Machine-learning estimates, not calculations

estimated HSE06 run on α-quartz silica, Li at an interstitial site neighboring Be incorporated on the Si sublattice (Liᵢ–Be_Si) (remark: shallow levels aren't counted) finished: (-/0) thermodynamic transition level above the valence band edge = 1.76 eV
estimated HSE06 run on sapphire (aluminum oxide), S incorporated on the O sublattice neighboring B incorporated on the Al sublattice (SO–BAl) (remark: shallow levels aren't counted) finished: (2-/0) thermodynamic transition level above the valence band edge = 7.3 eV
ML-predicted HSE06 run on ferroelectric orthorhombic hafnia, Ta incorporated on the Hf sublattice neighboring Fe incorporated on the Hf sublattice (TaHf–FeHf) (remark: shallow levels aren't counted) finished: (7-/6-) thermodynamic transition level above the valence band edge = 5.97 eV